Properties predicted by machine learning (not simulated directly)

1. Ba$_{0.5}$Pb$_{0.5}$Hf$_{0.75}$Ti$_{0.25}$O$_{3}$/PbTiO$_{3}$ on PbSnO$_{3}$(001): an ML model of a dielectric-dependent hybrid+SOC (remark: this method failed a lab check) conduction-band offset (second layer minus the first layer) -0.88 eV
2. Bi$_{2}$IrO$_{6}$ (P4$_{2}$/mnm): ML-r2SCAN shear modulus of elasticity 50 GPa
3. RuMn electrode on a-ZrO$_{2}$: ML-r2SCAN (remark: a learned potential made the glass) W$_{sep}$ (unrelaxed) 2.25 J/m²
4. SnO (tin(II) oxide) (Pmn2$_{1}$), (010) surface, from the bulk band edges: ML-HSE06 ionization energy 5.23 eV
5. Al–Si–Mg–O glass (17.7 at.% Al, 12.6 at.% Si, 9 at.% Mg and 60.7 at.% O): ML-r2SCAN (remark: a learned potential made the glass) predicted E$_{g}$ (with band tails) 4.19 eV
6. Be$_{3}$Ir electrode on a-HfO$_{2}$: ML-r2SCAN (remark: a learned potential made the glass; this method failed a lab check) metal gate effective work function 3.59 eV
7. Ni(111)–single-layer ZrSe$_{3}$ interface: ML-r²SCAN+rVV10 with HSE06 band edges (remark: this method failed a lab check) Schottky barrier height for electrons 0.23 eV
8. Fm-3m InTe(100) on Cmc21 Ca3Ti2O7(100): ML-r²SCAN+rVV10 with HSE06 band edges (remark: this method failed a lab check) Schottky barrier height for electrons 1.22 eV